Values estimated by a neural network for possibly hypothetical materials (not simulated directly):

Calculations on boron in nickel at 800 K with ML-r2SCAN meta-GGA yield a free energy change per solute atom on segregation from the bulk to grain boundaries of -1.59 eV.
With ML-r2SCAN meta-GGA, we obtain for Bi in Ti at 550 K a free energy change per solute atom on segregation from the bulk to grain boundaries of -0.39 eV.
With ML-r2SCAN meta-GGA, we obtain for tellurium in nickel at 500 K a free energy change per solute atom on segregation from the bulk to grain boundaries of -0.94 eV.
With ML-r2SCAN meta-GGA, we obtain for rhenium in aluminum at 850 K a free energy change per solute atom on segregation from the bulk to grain boundaries of -0.29 eV.
With ML-r2SCAN meta-GGA, we obtain for chlorine in gold at 550 K a free energy change per solute atom on segregation from the bulk to grain boundaries of -0.54 eV.
With ML-r2SCAN meta-GGA, we obtain for P dissolved in Co (hcp) at 900 K a free energy change per solute atom on segregation from the bulk to grain boundaries of -0.75 eV.
Calculations on cadmium in copper at 750 K with ML-r2SCAN meta-GGA yield a free energy change per solute atom on segregation from the bulk to grain boundaries of -0.49 eV.
With ML-r2SCAN meta-GGA, we obtain for Ga in Cu at 750 K a free energy change per solute atom on segregation from the bulk to grain boundaries of -0.22 eV.
With ML-r2SCAN meta-GGA, we obtain for iron in aluminum at 750 K a free energy change per solute atom on segregation from the bulk to grain boundaries of -0.35 eV.
Calculations on antimony in cobalt at 400 K with ML-r2SCAN meta-GGA yield a free energy change per solute atom on segregation from the bulk to grain boundaries of -0.70 eV.
Calculations on zirconium in iridium at 600 K with ML-r2SCAN meta-GGA yield a free energy change per solute atom on segregation from the bulk to grain boundaries of -0.77 eV.
With ML-r2SCAN meta-GGA, we obtain for palladium in tantalum at 650 K a free energy change per solute atom on segregation from the bulk to grain boundaries of -0.53 eV.
Calculations on ruthenium in rhodium at 700 K with ML-r2SCAN meta-GGA yield a free energy change per solute atom on segregation from the bulk to grain boundaries of -0.10 eV.
Calculations on manganese in gold at 650 K with ML-r2SCAN meta-GGA yield a free energy change per solute atom on segregation from the bulk to grain boundaries of -0.05 eV.
Calculations on Rh in Ni at 850 K with ML-r2SCAN meta-GGA yield a free energy change per solute atom on segregation from the bulk to grain boundaries of -0.24 eV.
Calculations on cadmium in titanium at 550 K with ML-r2SCAN meta-GGA yield a free energy change per solute atom on segregation from the bulk to grain boundaries of -0.26 eV.
Calculations on C in hcp Co at 400 K with ML-r2SCAN meta-GGA yield a free energy change per solute atom on segregation from the bulk to grain boundaries of -0.58 eV.
With ML-r2SCAN meta-GGA, we obtain for fluorine in copper at 450 K a free energy change per solute atom on segregation from the bulk to grain boundaries of -0.99 eV.
With ML-r2SCAN meta-GGA, we obtain for Tl in Cu at 900 K a free energy change per solute atom on segregation from the bulk to grain boundaries of -0.72 eV.
With ML-r2SCAN meta-GGA, we obtain for sulfur in palladium at 550 K a free energy change per solute atom on segregation from the bulk to grain boundaries of -1.10 eV.
With ML-r2SCAN meta-GGA, we obtain for arsenic in copper at 450 K a free energy change per solute atom on segregation from the bulk to grain boundaries of -0.63 eV.
Calculations on vanadium in cobalt at 850 K with ML-r2SCAN meta-GGA yield a free energy change per solute atom on segregation from the bulk to grain boundaries of -0.18 eV.
With ML-r2SCAN meta-GGA, we obtain for thallium in nickel at 600 K a free energy change per solute atom on segregation from the bulk to grain boundaries of -0.98 eV.
With ML-r2SCAN meta-GGA, we obtain for sulfur in ruthenium at 600 K a free energy change per solute atom on segregation from the bulk to grain boundaries of -1.67 eV.